{"compound": "CuAu(101) bonded to Sr-terminated SrMoO₃(001)", "method": "ML-r2SCAN+rVV10", "remark": "this method failed a lab check", "work of interfacial separation per unit area [J/m²]": 1.31}
{"compound": "Re(0001) bonded to YVO₄(100)", "method": "ML-r2SCAN+rVV10", "remark": "this method failed a lab check", "work of interfacial separation per unit area [J/m²]": 1.06}
{"compound": "Nb(110) on MgO(110) (rock salt structure)", "method": "ML-r2SCAN+rVV10", "remark": "this method failed a lab check", "work of interfacial separation per unit area [J/m²]": 2.28}
{"compound": "Cu(111) bonded to B-terminated YB₂(0001)", "method": "ML-r2SCAN+rVV10", "remark": "this method failed a lab check", "work of interfacial separation per unit area [J/m²]": 4.26}
{"compound": "Tl(0001) bonded to Ti₂N(110)", "method": "ML-r2SCAN+rVV10", "remark": "this method failed a lab check", "work of interfacial separation per unit area [J/m²]": 2.06}
{"compound": "Sn(100) bonded to ReO₃(110)", "method": "ML-r2SCAN+rVV10", "remark": "this method failed a lab check", "work of interfacial separation per unit area [J/m²]": 0.63}
{"compound": "Cu(111) bonded to rutile-structured TiO₂(101)", "method": "ML-r2SCAN+rVV10", "remark": "this method failed a lab check", "work of interfacial separation per unit area [J/m²]": 1.00}
{"compound": "CoAl(110) bonded to Zr-terminated SrZrO₃(010)", "method": "ML-r2SCAN+rVV10", "remark": "this method failed a lab check", "work of interfacial separation per unit area [J/m²]": 1.37}
{"compound": "RuAl(110) on CaF2(110) (fluorite structure)", "method": "ML-r2SCAN+rVV10", "remark": "this method failed a lab check", "work of interfacial separation per unit area [J/m²]": 0.56}
{"compound": "Pt(001) on TiSi-ended Ti5Si3(10−11) (Mn5Si3 structure)", "method": "ML-r2SCAN+rVV10", "remark": "this method failed a lab check", "work of interfacial separation per unit area [J/m²]": 5.31}
{"compound": "Hf(0001) bonded to CoSi(110)", "method": "ML-r2SCAN+rVV10", "remark": "this method failed a lab check", "work of interfacial separation per unit area [J/m²]": 4.09}
{"compound": "V(110) bonded to PtCoO₂(011̄2)", "method": "ML-r2SCAN+rVV10", "remark": "this method failed a lab check", "work of interfacial separation per unit area [J/m²]": 4.52}
{"compound": "La(111) bonded to BaF₂(110)", "method": "ML-r2SCAN+rVV10", "remark": "this method failed a lab check", "work of interfacial separation per unit area [J/m²]": 0.69}
{"compound": "Pb(111) bonded to LaOCl(001)", "method": "ML-r2SCAN+rVV10", "remark": "this method failed a lab check", "work of interfacial separation per unit area [J/m²]": 0.26}
{"compound": "CuAu(101) on Ti-ended Ti3AlC2(0001) (312 MAX structure)", "method": "ML-r2SCAN+rVV10", "remark": "this method failed a lab check", "work of interfacial separation per unit area [J/m²]": 4.18}
{"compound": "Cu(001) on Ti-ended Ti2GaC(0001) (211 MAX structure)", "method": "ML-r2SCAN+rVV10", "remark": "this method failed a lab check", "work of interfacial separation per unit area [J/m²]": 4.29}
{"compound": "Pt3Sn(111) on HfO2(101) (tetragonal zirconia structure)", "method": "ML-r2SCAN+rVV10", "remark": "this method failed a lab check", "work of interfacial separation per unit area [J/m²]": 0.97}
{"compound": "Cu₃Au(111) bonded to ScPO₄(100)", "method": "ML-r2SCAN+rVV10", "remark": "this method failed a lab check", "work of interfacial separation per unit area [J/m²]": 0.61}
{"compound": "Ir(111) on Pd2Si(0001) (Fe2P structure)", "method": "ML-r2SCAN+rVV10", "remark": "this method failed a lab check", "work of interfacial separation per unit area [J/m²]": 3.63}
{"compound": "CuPd(110) bonded to β-silicon nitride-structured Si₃N₄(101̄0)", "method": "ML-r2SCAN+rVV10", "remark": "this method failed a lab check", "work of interfacial separation per unit area [J/m²]": 2.30}
{"compound": "Mg(0001) bonded to B-terminated MgB₂(101̄4)", "method": "ML-r2SCAN+rVV10", "remark": "this method failed a lab check", "work of interfacial separation per unit area [J/m²]": 1.67}
{"compound": "Mg(0001) bonded to YTaO₄(010)", "method": "ML-r2SCAN+rVV10", "remark": "this method failed a lab check", "work of interfacial separation per unit area [J/m²]": 0.56}
{"compound": "Ag(001) bonded to AlN(112̄0)", "method": "ML-r2SCAN+rVV10", "remark": "this method failed a lab check", "work of interfacial separation per unit area [J/m²]": 1.20}
{"compound": "In(101) bonded to B-terminated TiB₂(0001)", "method": "ML-r2SCAN+rVV10", "remark": "this method failed a lab check", "work of interfacial separation per unit area [J/m²]": 2.42}